Provenance: each value below was estimated by a machine-learned model emulating the named method, and none was calculated or measured. Some random noise has been added.

Estimated binding energy (positive if they attract) (between neutral defects) for Bi on Ge's site next to S on Ge's site in zinc-blende SiGe (F-43m, an ordered alloy) (estimated hybrid DFT (HSE06)): 0.3 eV.
With the estimated hybrid DFT (HSE06) functional, the E_b (positive if bound) for neutral pair from neutral constituents for an O vacancy complexed with S at an interstitial site in quartz-type GeO2 works out to about 5.8 eV.
Evaluating the interface segregation energy for one N atom in an interstitial position at the interface between Ti5Si3 (Mn5Si3 type) and Ge(110) (remark: an idealized interface) with estimated DFT (r2SCAN) gives about -3.0 eV.
Note on substitutional Se at the interface of Si(110) with an overlayer of V3Si (remark: an idealized interface): segregation energy (minimum dopant energy over interface sites minus its energy within the semiconductor) with estimated DFT (r2SCAN) is -1.5 eV.
Within the estimated DFT (r2SCAN) approximation, the relaxed work of separation for Ag(001) bonded to tetragonal zirconia-structured ZrO2(101) with 8.1e14 S atoms per square centimetre in between (remark: not checked against measurements) takes the value about 0.2 J/m².
Property: segregation energy per dopant atom; system: one Pd atom in an interstitial position at the buried interface of Ni-covered Si(100) (remark: an idealized interface); estimated DFT (r2SCAN) value: -2.09 eV.
Turning to the complex formed by Ti incorporated on the Al sublattice and Be incorporated on the Al sublattice in AlAs, the estimated hybrid DFT (HSE06) binding energy (positive if they attract) (between neutral defects) amounts to 2.3 eV.
With exchange and correlation described by estimated DFT (r2SCAN), the bulk-to-interface transfer energy (dopant energy at the best interface site minus that in the semiconductor) for Na at an interstitial site at the Si(100) face beneath a layer of a-La2O3 (remark: an idealized interface; a learned potential made the glass) is about -2.1 eV.
The binding energy (positive if they attract) (between neutral defects) for lanthanum incorporated on the indium sublattice complexed with an interstitial oxygen atom in CuAu-I ordered In0.5Ga0.5As (compositionally ordered alloy), according to estimated hybrid DFT (HSE06), is about 1.1 eV.
Property: film-substrate work of separation (including relaxation, with the impurity remaining on the surface where it is more stable); system: the interface between CuZn(110) and Mg-ended KMgF3(001) containing F at 0.81 monolayer coverage (remark: this method failed a lab check: a work of adhesion's change between two substrates); estimated r2SCAN+rVV10 value: 0.58 J/m².
With exchange and correlation described by estimated hybrid DFT (HSE06), the interstitial-to-cluster binding energy for an extra O atom between lattice sites held at a vacant site bordered by one Mg in substitutional positions in α-Ge (remark: all defects neutral) is about 2.0 eV.
This section concerns La on Ge's site next to P on Si's site in zinc-blende SiGe (F-43m, an ordered alloy), whose binding energy E_b for neutral defects (positive if bound) in estimated hybrid DFT (HSE06) is about 1.71 eV.
